Estimated by a model fitted to DFT

compound, space group, system, method, result
ferroelectric orthorhombic HfO₂, -, (W_Hf–Oᵢ) defect complex, surrogate hybrid DFT (HSE06), "Eb ((W_Hf-Oᵢ)[5-] formed from W_Hf[3-] + Oᵢ[2-], isolated defects minus complex) -0.22 eV"
w-AlN, -, (Ge_Al–Clᵢ) defect complex, surrogate hybrid DFT (HSE06), "Eb ((Ge_Al-Clᵢ)[0] formed from Ge_Al[+] + Clᵢ[-], isolated defects minus complex) 0.8 eV"
cubic BAs, F-43m, Hf on B's site next to N on As's site, estimated hybrid DFT (HSE06), "Eb ((Hf_B-N_As)[+] formed from Hf_B[+] + N_As[0], isolated defects minus complex) 1.05 eV"
CuAu-I ordered In₀.₅Ga₀.₅As, "P-4m2, tetragonal", "(Lu_In–Si_In) defect complex, alloy in an ordered configuration", ML-predicted hybrid DFT (HSE06), "Eb (neutral pair from neutral constituents, isolated defects minus complex) 0.02 eV"
wurtzite ZnO, "P6₃mc, no. 186", substitutional In impurity at the Zn site adjacent to a substitutional B impurity at the Zn site, surrogate hybrid DFT (HSE06), "Eb (EF at midgap, isolated defects minus complex) -0.36 eV"
InGaZnO₄, "P2/m, monoclinic", "(Ba_In–Fᵢ) defect complex, alloy in an ordered configuration", estimated hybrid DFT (HSE06), "Eb ((Ba_In-Fᵢ)[2-] formed from Ba_In[-] + Fᵢ[-], isolated defects minus complex) 0.32 eV"
B1 MgO, -, (Na_Mg–Zn_Mg) defect complex, estimated hybrid DFT (HSE06), "Eb ((Na_Mg-Zn_Mg)[-] formed from Na_Mg[-] + Zn_Mg[0], isolated defects minus complex) 0.07 eV"
alpha-quartz GeO₂, -, (B_Ge–F_O) defect complex, estimated hybrid DFT (HSE06), "Eb (Fermi level at the host's own trapped hole's level, isolated defects minus complex) 0.51 eV"
diamond (C), -, (Clᵢ–Liᵢ) defect complex, ML-estimated hybrid DFT (HSE06), "Eb (EF at the CBM, isolated defects minus complex) 2.2 eV"
tetragonal SrTiO₃, -, (Mg_Ti–Nᵢ) defect complex, estimated hybrid DFT (HSE06), "Eb ((Mg_Ti-Nᵢ)[0] formed from Mg_Ti[2-] + Nᵢ[2+], isolated defects minus complex) 0.53 eV"
beta-Ga₂O₃, -, (Be_Ga–I_O) defect complex, estimated hybrid DFT (HSE06), "Eb ((Be_Ga-I_O)[+] formed from Be_Ga[0] + I_O[+], isolated defects minus complex) 1.59 eV"
zircon-type ZrSiO₄, -, (As_O–Ga_Si) defect complex, estimated hybrid DFT (HSE06), "Eb (neutral pair from neutral constituents, isolated defects minus complex) 2.79 eV"
h-BN, P63/mmc, Al on B's site next to F on N's site, ML-hybrid DFT (HSE06), "Eb ((Al_B-F_N)[-] formed from Al_B[0] + F_N[-], isolated defects minus complex) 3.26 eV"
Ge-I, -, (Pt_Ge–Sb_Ge) defect complex, ML-hybrid DFT (HSE06), "Eb (EF at midgap, isolated defects minus complex) 0.42 eV"
monoclinic ZrO2, P21/c, N on O's site next to interstitial O, ML-hybrid DFT (HSE06), "Eb ((N_O-Oᵢ)[5+] formed from N_O[4+] + Oᵢ[+], isolated defects minus complex) 1.87 eV"
Si-I, -, (Sb_Si–Mnᵢ) defect complex, surrogate hybrid DFT (HSE06), "Eb (neutral pair from neutral constituents, isolated defects minus complex) 0.2 eV"